Machine-learning estimates, not calculations

According to surrogate r²SCAN+rVV10, Im$\bar{3}$m W(100) grown on P4$_2$/mnm CoGa$_3$(001) has a work of interfacial separation of 4.59 J m⁻².
According to surrogate r²SCAN+rVV10, a CoAl(110) coating on YVO$_4$(100) (remark: this method failed a lab check: a work of adhesion's change between two substrates) has a work of separation (WoS) of 1 J m⁻².
At the surrogate r²SCAN+rVV10 level, Immm Na$_2$PtO$_2$(010) grown on P4$_2$/ncm AuBr(001) shows a work of interfacial separation of 0.54 J m⁻².
At the surrogate r²SCAN+rVV10 level, I4/mcm Ta$_2$Si(101) grown on I4/mmm NbGa$_3$(001) shows a work of interfacial separation of 3.51 J m⁻².
According to surrogate r²SCAN+rVV10, P4/mmm MnPt(001) grown on P6/mmm YB$_2$(11$\bar{2}$0) has a work of interfacial separation of 3.17 J m⁻².
At the surrogate r²SCAN+rVV10 level, P6$_3$/mcm Ta$_5$N$_6$(0001) grown on Fm$\bar{3}$m RbCl(110) (remark: this method failed a lab check: work of separation) shows a work of interfacial separation of 0.87 J m⁻².
According to surrogate r²SCAN+rVV10, I4$_1$md NbAs(001) grown on P6$_3$/mmc Zr$_2$InN(10$\bar{1}$0) has a work of interfacial separation of 2.02 J m⁻².
At the surrogate r²SCAN+rVV10 level, Pm-3m SrMg(100) on Pnma SrRuO3(010) shows a work of interfacial separation of 3.57 J m⁻².
At the surrogate r²SCAN+rVV10 level, C2/c Y2MoO6(010) on Fm-3m KF(100) shows a work of interfacial separation of 0.69 J m⁻².
According to surrogate r²SCAN+rVV10, P4$_2$/mnm IrO$_2$(100) grown on Im$\bar{3}$m Ta(110) has a work of interfacial separation of 5.72 J m⁻².
At the surrogate r²SCAN+rVV10 level, Pm$\bar{3}$m HfRu(110) grown on Fd$\bar{3}$m NdPt$_2$(110) shows a work of interfacial separation of 3.66 J m⁻².
According to surrogate r²SCAN+rVV10, Fd$\bar{3}$m LaNi$_2$(111) grown on R$\bar{3}$c CaCO$_3$(0001) (remark: this method failed a lab check: work of separation) has a work of interfacial separation of 1.13 J m⁻².